The numbers that follow are not calculations or measurements: all are machine-learned estimates of what the specified method would give. Some random noise has been added.

Result for interstitial Al adjacent to the W-on-Ge substitution in SiGe (F-43m), surrogate HSE06 level, association energy (energy released on pairing, with all species neutral): 2.6 eV.
Turning to Sb occupying one Si site at the interface between NbSi2 and SiGe(110) (remark: an idealized interface), the surrogate r2SCAN bulk-to-interface segregation energy amounts to -1.4 eV.
Using surrogate r2SCAN, we find that the segregation energy for Se occupying one Si site at the interface of SiGe(110) with an overlayer of Pd (remark: an idealized interface) is about -1.8 eV.
For the binding energy of the nearest-neighbour configuration of Na on the Si sublattice and Zr substituting for Ge in SiGe (remark: all defects neutral), surrogate HSE06 yields about 2.58 eV.
The surrogate r2SCAN result for the relaxed separation energy per unit area of B-ended ZrB2(0001) (aluminium diboride structure) covered first with 9.0 Cl atoms per square nanometre and then with Na(110) (remark: not checked against measurements) is 1.2 J/m2.
The predicted defect-pair binding energy (all species neutral, positive for attraction) for one Ba atom in place of a host Ge atom in the first coordination shell of As occupying one Ge site in germanium, using surrogate HSE06, is 1.8 eV.
With surrogate HSE06, the pair binding strength (energy by which the neutral pair lies below its separate neutral constituents) for one S atom in place of a host Mo atom and substitutional Zr on the Te site in adjacent positions in the monolayer MoTe2 lattice is 2.9 eV.
With the surrogate r2SCAN functional, the work of separation after relaxation for Zr-ended ZrB2(0001) (aluminium diboride structure) coated with TiN(001), with a sheet density of 2.9e14 Ti atoms per cm² at the boundary (remark: not checked against measurements) works out to about 1.45 J/m2.
The relaxed separation work (lower of the values for leaving the impurity on the film or on the substrate) that surrogate r2SCAN assigns to an overlayer of W(110) on Mn5Si3-type Ti5Si3(10-10) with 5.9 atoms of Cr per square nanometre at the buried interface (remark: not checked against measurements) is 4.0 J/m².
Estimated binding energy of the added interstitial for the Fe_i defect bound to a vacancy decorated with three In on adjacent substitutional sites in silicon (remark: all defects neutral) (surrogate HSE06): 2.0 eV.
We report the surrogate r2SCAN+rVV10 relaxed work of separation (impurity left on the energetically preferred surface) for VN(110) (rock salt structure) covered first with 6.8e14 F atoms per square centimetre and then with Ni(111) (remark: this method has passed no lab check, and failed one on pairs that react) as 0.57 J/m².
